Surrogate-model predictions

formula	method	remark	W_sep [J/m^2]
YH₂(110)/MnTiO₃(011̄2) interface	surrogate r2SCAN+rVV10	this method failed a lab check: work of separation	1.9
Fm-3m Ar(100) on P63/mmc InSe(0001)	surrogate r2SCAN+rVV10	-	0.12
MgH₂(100)/NaF(100) interface	surrogate r2SCAN+rVV10	-	0.22
Ta₅Si₃(110)/Si₂N₂O(110) interface	surrogate r2SCAN+rVV10	this method failed a lab check: work of separation	2.94
Pd(100)/PbSe(110) interface	surrogate r2SCAN+rVV10	this method failed a lab check: work of separation	1.92
Mo₅Si₃(100)/V₃Sn(100) interface	surrogate r2SCAN+rVV10	-	4.69
TbHg(100)/hexagonal Co(0001) interface	surrogate r2SCAN+rVV10	-	3.51
Pm-3m TiIr3(110) on I4/mcm TiSb2(112)	surrogate r2SCAN+rVV10	-	3.92
PrHg(110)/ScGe(001) interface	surrogate r2SCAN+rVV10	-	1.72
TiB₂(0001)/MnPS₃(001) interface	surrogate r2SCAN+rVV10	this method failed a lab check: work of separation	3.37
Ti₂GaN(0001)/YGe₃(021) interface	surrogate r2SCAN+rVV10	-	3.66
P-3m1 Ti2O(0001) on Immm V3B4(001)	surrogate r2SCAN+rVV10	-	5.06
Nb₃S₄(101̄0)/Sr₄As₂O(001) interface	surrogate r2SCAN+rVV10	this method failed a lab check: work of separation	1.67
Pd₄Se(110)/Ag₅SbS₄(110) interface	surrogate r2SCAN+rVV10	this method failed a lab check: work of separation	2.03
ZrSi(111) (FeB type) with a Cu(001) overlayer	surrogate r2SCAN+rVV10	this method has passed no lab check, and failed one on pairs that react	2.87
NiSi(011) (MnP type) with a Mo(110) overlayer	surrogate r2SCAN+rVV10	this method has passed no lab check, and failed one on pairs that react	4.01